Estimated by a model fitted to DFT

P63/mmc Hf(0001) on I-42d CuBS2(101)
functional: estimated r2SCAN+rVV10
remark: this method failed a lab check: work of separation
work of separation W_sep: 3.1 J m⁻²

Ti3Al(0001)/Hf2Te(100)
functional: estimated r2SCAN+rVV10
work of separation W_sep: 2.6 J m⁻²

PdCoO2(01-12)/Tb2O2Te(103)
functional: estimated r2SCAN+rVV10
remark: this method failed a lab check: work of separation
work of separation W_sep: 1.5 J m⁻²

Ru5Si3(010)/CaCO3(10-14)
functional: estimated r2SCAN+rVV10
remark: this method failed a lab check: work of separation
work of separation W_sep: 1 J m⁻²

MgCl2(0001)/ZnPdF6(0001)
functional: estimated r2SCAN+rVV10
work of separation W_sep: 0.2 J m⁻²

GaF3(0001)/RbO(011)
functional: estimated r2SCAN+rVV10
work of separation W_sep: 0.7 J m⁻²

HoMg(100)/PrN(100)
functional: estimated r2SCAN+rVV10
remark: this method failed a lab check: work of separation
work of separation W_sep: 2.5 J m⁻²

I4/mmm ZrH2(101) on P63/mmc BN(0001)
functional: estimated r2SCAN+rVV10
remark: this method failed a lab check: work of separation
work of separation W_sep: 0.4 J m⁻²